formula; space group; case; theory; result
C6H7NO6S2; P-1; at 300 K; ML-r²SCAN; isotopically pure lattice thermal conductivity 1.4 W/(m K)
FrMnF3; R-3m; at 300 K; ML-r2SCAN+U+rVV10; isotopically pure lattice thermal conductivity 1.6 W/(m K)
CaNiO₃; C222₁; temperature: 300; ML-r²SCAN; mean lattice thermal conductivity with one isotope of each element at 300 K by the Boltzmann equation in r2SCAN 8 W/(m K)
Y₂Mn₂Sb₃O₁₂; I-4m2; 300 K; ML-r2SCAN+U; isotopically pure lattice thermal conductivity 5 W/(m K)